Machine-learning estimates, not calculations

| crystal | symmetry | system | method | result |
|---|---|---|---|---|
| HfO2 | Pca21 | one W atom in place of a host Hf atom next to the Re-on-Hf substitution | ML-HSE06 | energy released by the reaction Re_Hf(-4) + W_Hf(-4) → Re_Hf–W_Hf(-8) -1.08 eV |
| Ge-I | - | N_Ge-Pd_Ge complex | ML-estimated HSE06 | binding energy evaluated at the valence band's top 1.07 eV |
| Hf0.5Zr0.5O2 in hafnia's polar orthorhombic form, with Hf and Zr in alternate (001) planes | - | complex of an empty Zr lattice site and a single Zn atom replacing Hf at nearest-neighbour separation | ML-predicted HSE06 | neutral binding energy 1.35 eV |
| 4H-SiC | P63mc | B_C-Pd_C pair | surrogate HSE06 | binding energy for E_F pinned at mid-gap 0.63 eV |
| wurtzite ZnO | - | Hf on Zn's site next to Sn on Zn's site | ML-estimated HSE06 | energy released by the reaction Hf_Zn(+2) + Sn_Zn(+2) → Hf_Zn–Sn_Zn(+4) -1.64 eV |
| monoclinic ZrO2 | - | C_O substitutional defect paired with Zn at a site normally held by Zr at nearest-neighbour distance | surrogate HSE06 | neutral-state association energy 5.88 eV |